Machine-learning estimates for possibly hypothetical materials:

At the ML-r2SCAN+rVV10 shifted to the HSE06 gap level, C5H4ClTaO2 (space group P21/c) shows a refractive index nc at 589 nm of 2.04.
At the ML-r2SCAN meta-GGA level, LaYCaAl2 (space group Imm2) shows an elastic stiffness constant C33 of 80 GPa.
At the ML-HSE06 hybrid DFT level, the (01-12) surface of palmierite-type Sr3V2O8 (from the bulk band edges) shows a CBM depth below vacuum of 2.06 eV.
At the ML-r2SCAN+U level, AlNi6HWO11 (space group I-4m2) (temperature: 300 K) shows a median heat-carrier MFP of 101 nm.
At the ML-r2SCAN meta-GGA level, TiNiRh2 (space group P63/mmc) shows a modulus of the electron spin polarization P(EF) of 15.3 %.
According to ML-r2SCAN meta-GGA, TiIn2Zn (space group Pmn21) has an energy of cohesion of 2.88 eV per atom.
According to ML-r2SCAN meta-GGA, La2AgIn (space group P4/mmm) (remark: probably metallic, and in good metals electrons carry most of the heat) has an amorphous limit of the lattice thermal conductivity of 0.384 W/(m K).
At the ML-r2SCAN shifted to the HSE06 gap with spin–orbit coupling level, TlIO3 (space group P1) shows a static index of refraction (electronic only) of 2.10.
According to ML-r2SCAN+U+rVV10, Li3CrV2O6 (space group Cmmm) has a spacing between the uppermost valence band and the next one of like spin of 0.093 eV.
According to ML-r2SCAN with spin–orbit coupling, Sr3Sc2(SeO3)6 (space group R-3c) has a conduction-band spin splitting Δc of 0.0 meV.
According to ML-r2SCAN+rVV10 and r2SCAN, NbMoTe3I (space group Pmmn) has a total integrated IR intensity of 457 km/mol.
According to ML-r2SCAN+rVV10 and r2SCAN, Ba2GeTe2S2 (space group P21/m) has a hole polaron binding energy of 34 meV.